Estimated by a model fitted to DFT

## NdCd(111)/HfB2(0001) stack
estimated r2SCAN+rVV10 results
work of separation: 4.11 J m⁻²

## Rh(100)/LiPd(10-10) stack
estimated r2SCAN+rVV10 results
work of separation: 3.87 J m⁻²

## Al(100)/SrP(10-10) stack
estimated r2SCAN+rVV10 results
remark: this method failed a lab check: work of separation
work of separation: 1.25 J m⁻²

## FePt(101)/Zr2Si(001) stack
estimated r2SCAN+rVV10 results
work of separation: 4.04 J m⁻²

## W2C(010)/CaSb2O6(11-20) stack
estimated r2SCAN+rVV10 results
remark: this method failed a lab check: work of separation
work of separation: 4.35 J m⁻²

## YNiSb(110)/AgGaTe2(101) stack
estimated r2SCAN+rVV10 results
work of separation: 1.34 J m⁻²

## OsAl2(001)/HfSiO4(110) stack
estimated r2SCAN+rVV10 results
work of separation: 1.31 J m⁻²

## ThO2(111)/ScAlN2(010) [wurtzite (10-10)] stack
estimated r2SCAN+rVV10 results
work of separation: 1.22 J m⁻²

## Cu(111)/Co2AlSi2(11-20) stack
estimated r2SCAN+rVV10 results
work of separation: 3.19 J m⁻²

## Na2O(110)/LiF(100) stack
estimated r2SCAN+rVV10 results
work of separation: 0.57 J m⁻²

## V(110)/Ru(10-10) stack
estimated r2SCAN+rVV10 results
work of separation: 6.05 J m⁻²

## Pnma ZrGe(001) on R-3m LiPb(11-20)
estimated r2SCAN+rVV10 results
work of separation: 1.21 J m⁻²

## Zr2Si(101)/LuIr2(100) stack
estimated r2SCAN+rVV10 results
work of separation: 4.59 J m⁻²

## Cmcm CrB(010) on I4/mmm WSi2(001)
estimated r2SCAN+rVV10 results
work of separation: 4.76 J m⁻²

## I4/mmm In(110) on Pm-3m BaSnO3(110)
estimated r2SCAN+rVV10 results
remark: this method failed a lab check: work of separation
work of separation: 1.1 J m⁻²

## Tc(10-11)/cubic ZnS(100) stack
estimated r2SCAN+rVV10 results
remark: this method failed a lab check: work of separation
work of separation: 2.69 J m⁻²